Values estimated by a neural network for materials that may not exist (not calculations)

We ran ML-r2SCAN on Mn9Zr2Sc (No. 166) and found that its plasma energy ħω_p is 1.5 eV. We ran ML-r2SCAN with HSE06 band edges on the point defect Cr_Li in Li3BS3 (No. 62) (in the growth limit that most favours this defect) (remark: further charges may be stable) and found that its energy of defect formation with the Fermi level at the gap centre is 2.0 eV. We ran ML-r2SCAN on Cd3W on amorphous ZrO2 (remark: a learned potential made the glass) and found that its unrelaxed work of separation is 0.7 J/m^2. When amorphous Ge52Hf23Te25 is calculated with ML-r2SCAN+rVV10 (remark: a learned potential made the glass), the mass density is 7.5 g/cc.